Surrogate-model predictions for possibly hypothetical materials

When Tm3As2S3 (space group P2/m) is calculated with ML-r²SCAN+rVV10 (remark: 4f levels left out), the estimated energy gap is 0.00 eV. When Sr6ZnMn2VO14 (space group P1, no. 1) is calculated with ML-r²SCAN+U, the estimated energy gap is 1.27 eV. We ran ML-r²SCAN+rVV10 on Lu2HgSiO6 (space group P-1, no. 2) and found that its estimated energy gap is 2.68 eV. When Na2V4O11 (space group P-1) is calculated with ML-r²SCAN+U+rVV10, the estimated energy gap is 2.18 eV. When Li10Ga2Mo2N5 (space group Pmmm, no. 47) is calculated with ML-r²SCAN, the estimated energy gap is 0.00 eV. We ran ML-r²SCAN on Mn21Sn3B2N10 (space group P4/mmm) and found that its estimated energy gap is 0.00 eV. We ran ML-r²SCAN+rVV10 on CaAgSF (space group P4/nmm, no. 129) and found that its estimated energy gap is 1.71 eV. We ran ML-r²SCAN on Ti3Ni2F10 (space group I4/m, no. 87) and found that its estimated energy gap is 0.25 eV.